# A fitted model's guesses for known or invented materials

[ML-r2SCAN] LiMg2Nb3B12 in P2/m, No. 10: unscreened plasma frequency = 3.7 eV
[ML-r2SCAN] Ag2InGa2 in P6_3/mmc, No. 194: unscreened plasma frequency = 6.9 eV
[ML-r²SCAN+rVV10] Y12Te5Au2S5 in C2/m, No. 12: unscreened plasma frequency = 2.2 eV
[ML-r²SCAN+rVV10] AcMg2Al2 in I4/mmm, No. 139: unscreened plasma frequency = 3.9 eV
[ML-r2SCAN] BaRu3Fe2 in P6/mmm, No. 191: unscreened plasma frequency = 3.4 eV
[ML-r2SCAN] CrWPd6 in P-6m2, No. 187: unscreened plasma frequency = 3.0 eV
[ML-r2SCAN] CoRuZnGa in P6_3/mmc, No. 194: unscreened plasma frequency = 3.8 eV
[ML-r2SCAN] ScNb3In2C2 in Cmcm, No. 63: unscreened plasma frequency = 2.9 eV
[ML-r2SCAN] Ti2Nb24Bi3P4 in I4/mmm, No. 139: unscreened plasma frequency = 2.8 eV
[ML-r2SCAN] MgPtGe2 in Pmn2_1, No. 31: unscreened plasma frequency = 4.0 eV
[ML-r2SCAN] NdSc9Ge9Au5 in P63/mmc: unscreened plasma frequency = 2.0 eV
[ML-r²SCAN+rVV10] La6GeBi2Si3 in C2/m: unscreened plasma frequency = 1.4 eV
[ML-r²SCAN, from the Fermi surface] Y3In4Ga2Pd21 in Pm-3m, No. 221: mean plasma frequency = 3.3 eV
[ML-r2SCAN] VIn2Pd7Au10 in Pbam, No. 55: unscreened plasma frequency = 3.6 eV
[ML-r2SCAN] AgGa11As in C2/m, No. 12: unscreened plasma frequency = 6.2 eV
[ML-r2SCAN] LiAu3Ga in P21/m: unscreened plasma frequency = 6.1 eV
[ML-r2SCAN] V4Rh3Bi2 in C2/m, No. 12: unscreened plasma frequency = 1.9 eV
[ML-r2SCAN] Nb4GaGeN2 in P-6m2, No. 187: unscreened plasma frequency = 4.5 eV
[ML-r2SCAN] Sr2Ta2Si3 in C2/m, No. 12: unscreened plasma frequency = 2.4 eV
[ML-r2SCAN] Mg2FeSn6Pd9 in C222, No. 21: unscreened plasma frequency = 4.4 eV
[ML-r2SCAN] HfV2Bi8 in C2/m, No. 12: unscreened plasma frequency = 2.2 eV
[ML-r2SCAN] Sc3Co7Ni2 in R-3m, No. 166: unscreened plasma frequency = 3.1 eV
[ML-r2SCAN] Y4GaZn3 in Pmm2, No. 25: unscreened plasma frequency = 3.1 eV
[ML-r2SCAN] Gd2Sc3Zn3CuRh in I4mm, No. 107: unscreened plasma frequency = 3.2 eV